Estimated by a model fitted to DFT

formula; space group; case; functional; remark; result
4H-SiC; P63mc; Ge at a Si site paired with Na at a C site; ML-estimated HSE06; shallow levels aren't counted; transition level above valence band (+3/+2) 0.38 eV
diamond cubic Si; Fd-3m; complex of nitrogen in place of one silicon atom and a silicon interstitial; estimated HSE06; -; binding energy (positive if they attract) (N_Si(-1) + Si_i(0) → N_Si–Si_i(-1)) 3.81 eV
β-Si3N4; P63/m; nearest-neighbor pair of Sr on the Si site and a P_Si substitution; surrogate HSE06; -; binding energy (positive if they attract) (between neutral defects) 4.54 eV
zinc-blende GaAs; F-43m; first-neighbour pair formed by the Se_As substitutional defect and the Si-on-Ga substitution; estimated HSE06; -; neutral binding energy -0.1 eV
bulk hexagonal BN; -; Sr at a site normally held by B paired with substitutional S on the N site at nearest-neighbour distance; estimated HSE06; -; E_B (neutral) 4.83 eV
InGaZnO4; P2/m; nearest-neighbour configuration of Si occupying one Ga site and La at a site normally held by Zn, an ordered alloy; ML-estimated HSE06; -; binding energy (Fermi level at the conduction band's bottom) -0.13 eV
HfZrO4; Pc; nearest-neighbour configuration of the Ta_Zr substitutional defect and Re at a site normally held by Zr, an ordered alloy; ML-HSE06; shallow levels aren't counted; -2/-3 ionization level above the VBM 5.22 eV
bixbyite In2O3; Ia-3; Be on In's site next to interstitial N; surrogate HSE06; -; binding energy (positive if they attract) (Be_In(-1) + N_i(+1) → Be_In–N_i(0)) 1.64 eV